Neural-network predictions for real and hypothetical materials (not calculations).

| crystal | method | remark | gravimetric density [g/cc] |
|---|---|---|---|
| Ni80Ta14Co4W2 amorphous alloy | ML-r2SCAN | a learned potential made the glass | 11.16 |
| amorphous Si58B22Al14Ca6 oxynitride with 28% N | ML-r2SCAN+rVV10 | a learned potential made the glass | 2.49 |
| amorphous 93.6ZrO2·4.3Y2O3·2.1Al2O3 | ML-r2SCAN+rVV10 | a learned potential made the glass | 5.43 |
| amorphous 73.4TiO2-26.6La2O3 (mol%) | ML-r2SCAN+rVV10 | a learned potential made the glass | 5.09 |
| amorphous Sb95Al5 oxide | ML-r2SCAN+rVV10 | a learned potential made the glass | 5.60 |
| amorphous In74Zn14Si12 oxide | ML-r2SCAN+rVV10 | a learned potential made the glass | 6.23 |
| a-As13Se24S63 | ML-r2SCAN+rVV10 | a learned potential made the glass | 2.87 |
| a-Cr25Zr11Si64 | ML-r2SCAN | a learned potential made the glass | 4.90 |
| a-Hf0.5Zr0.44La0.06O0.788N0.788 | ML-r2SCAN+rVV10 | a learned potential made the glass | 7.83 |
| amorphous 70HfO2-21SnO2-9BaO (mol%) | ML-r2SCAN+rVV10 | a learned potential made the glass | 8.31 |
| amorphous 85ZrO2·15WO3 | ML-r2SCAN+rVV10 | a learned potential made the glass | 5.75 |
| amorphous Sn58Cu17W17Zn8 oxide | ML-r2SCAN+rVV10 | a learned potential made the glass | 6.49 |
| amorphous 50.5Al2O3-33Nb2O5-16.5HfO2 (mol%) | ML-r2SCAN+rVV10 | a learned potential made the glass | 4.50 |
| Co76Si24 amorphous alloy | ML-r2SCAN | a learned potential made the glass | 7.83 |
| amorphous Si64S27B9 oxide | ML-r2SCAN+rVV10 | a learned potential made the glass | 2.37 |
| amorphous B57Fe43 oxynitride with 60% N | ML-r2SCAN+rVV10 | a learned potential made the glass | 3.46 |
| amorphous Si74Al14Fe12 oxynitride with 64% N | ML-r2SCAN+rVV10 | a learned potential made the glass | 3.14 |
| amorphous 44.4ZrO2-38.6SiO2-17Ta2O5 (mol%) | ML-r2SCAN+rVV10 | a learned potential made the glass | 5.08 |
| Fe63Al25W12 amorphous alloy | ML-r2SCAN | a learned potential made the glass | 8.16 |
| amorphous 52.1SnO2-21.2In2O3-26.7ZrO2 (mol%) | ML-r2SCAN+rVV10 | a learned potential made the glass | 6.41 |
| amorphous 63.5HfO2-17.6Ta2O5-18.8BaO (mol%) | ML-r2SCAN+rVV10 | a learned potential made the glass | 8.19 |
| a-Ga23Ag4Ge26Se47 | ML-r2SCAN+rVV10 | a learned potential made the glass | 5.06 |
| amorphous 88.9ZrO2·11.1Ga2O3 | ML-r2SCAN+rVV10 | a learned potential made the glass | 5.45 |
| a-Ba0.47Si0.45Ca0.08O0.984N0.311 | ML-r2SCAN+rVV10 | a learned potential made the glass | 4.38 |